Estimated by a model fitted to DFT

When the 0 state of diffusing C interstitials in ZnTe (zinc-blende) is calculated with surrogate HSE06, the kinetic barrier to long-range diffusion is 0.76 eV.